ML estimates (not first-principles results).

At the ML-r²SCAN+U level, Ni2TiO4 (Fd-3m) shows a vibrational free energy at 50 K of 68.8 meV/atom. According to ML-r²SCAN, monoclinic NiSb2O4 (C2, No. 5) has a vibrational free energy at 50 K of 58.2 meV/atom. According to ML-r²SCAN, monoclinic Ba2(CN2)Br2 (C2/m, No. 12) has a vibrational free energy at 50 K of 58.6 meV/atom. According to ML-r²SCAN, tetragonal ordered Cs0.5K0.5YbP (P4mm, No. 99) has a vibrational free energy at 50 K of 20.6 meV/atom. At the ML-r²SCAN+rVV10 level, LiInTeSe (Cc) shows a vibrational free energy at 50 K of 28.9 meV/atom. At the ML-r²SCAN+rVV10 level, orthorhombic Sr2CaSe3 (Immm, No. 71) shows a vibrational free energy at 50 K of 23.5 meV/atom. According to ML-r²SCAN, ScNi2 (Cmcm) has a vibrational free energy at 50 K of 34.1 meV/atom. According to ML-r²SCAN+rVV10, orthorhombic CaCd4Te5 (Cmc2_1, No. 36) has a vibrational free energy at 50 K of 16.8 meV/atom. According to ML-r²SCAN, orthorhombic MgTeO4 (Cmcm, No. 63) has a vibrational free energy at 50 K of 75.2 meV/atom. According to ML-r²SCAN+rVV10, Na4LiAt5 (R-3m) has a vibrational free energy at 50 K of 14.6 meV/atom. According to ML-r²SCAN, NaSi2N3 (Cmc21) has a vibrational free energy at 50 K of 100.8 meV/atom. At the ML-r²SCAN level, SbCu3S4 (I-42m) shows a vibrational free energy at 50 K of 33.3 meV/atom. According to ML-r²SCAN+rVV10, orthorhombic Er2ZnS4 (Cmmm, No. 65) has a vibrational free energy at 50 K of 34.4 meV/atom. At the ML-r²SCAN level, BaZnNF (P4/nmm) shows a vibrational free energy at 50 K of 39.1 meV/atom. At the ML-r²SCAN level, In2GaSe3O12F3 (C2/c) shows a vibrational free energy at 50 K of 71.1 meV/atom. At the ML-r²SCAN level, SiBi2Sb2As (C2) shows a vibrational free energy at 50 K of 22.6 meV/atom. According to ML-r²SCAN+rVV10, tetragonal LaTeBr (P4/nmm, No. 129) has a vibrational free energy at 50 K of 18.2 meV/atom. At the ML-r²SCAN level, KErO2 (R-3m) shows a vibrational free energy at 50 K of 48.3 meV/atom. According to ML-r²SCAN+U, orthorhombic BaTi3O7 (Pnma, No. 62) has a vibrational free energy at 50 K of 68.9 meV/atom. At the ML-r²SCAN+rVV10 level, triclinic TlAuF4 (P1, No. 1) shows a vibrational free energy at 50 K of 39.2 meV/atom. At the ML-r²SCAN+rVV10 level, tetragonal Rh2Sn (P4/mmm, No. 123) shows a vibrational free energy at 50 K of 26.7 meV/atom. At the ML-r²SCAN+rVV10 level, orthorhombic Rb4Ag2BiAs (Amm2, No. 38) shows a vibrational free energy at 50 K of 12.1 meV/atom. According to ML-r²SCAN, orthorhombic Sr4Ca2Ir3O12 (Pmmm, No. 47) has a vibrational free energy at 50 K of 55.2 meV/atom. At the ML-r²SCAN+U level, orthorhombic CoNiCl4 (Cmmm, No. 65) shows a vibrational free energy at 50 K of 33.8 meV/atom. At the ML-r²SCAN+rVV10 level, NiGeO3 (R-3) shows a vibrational free energy at 50 K of 75.5 meV/atom. At the ML-r²SCAN+U level, monoclinic Mg(VO)2(AsO4)2 (P2_1/c, No. 14) shows a vibrational free energy at 50 K of 79.6 meV/atom. According to ML-r²SCAN, monoclinic ordered Ba0.5Ca0.5TiGeO5 (P2_1, No. 4) has a vibrational free energy at 50 K of 69.1 meV/atom. At the ML-r²SCAN level, trigonal NaScGaZr2N5 (P3m1, No. 156) shows a vibrational free energy at 50 K of 66.7 meV/atom. According to ML-r²SCAN+rVV10, Sr4As2Te (Fd-3m) has a vibrational free energy at 50 K of 19.0 meV/atom. At the ML-r²SCAN+U level, CrMoF6 (R-3) shows a vibrational free energy at 50 K of 58.1 meV/atom. According to ML-r²SCAN+rVV10, tetragonal Y3Sc3Be5C7 (P4/mmm, No. 123) has a vibrational free energy at 50 K of 82.3 meV/atom. At the ML-r²SCAN level, trigonal Ni2RuSi2 (P-3c1, No. 165) shows a vibrational free energy at 50 K of 45.8 meV/atom.